formula  symmetry  theory  remark  result
Pt$_{5}$Ga$_{3}$ in contact with Ge(100)  -  ML-r2SCAN with HSE06 band edges  this method failed a lab check  n-type barrier height 0.65 eV
DyAl3C3  P63/mmc  ML-DFT (r2SCAN)  -  mean linear CTE at 300 K 7.2 ppm/K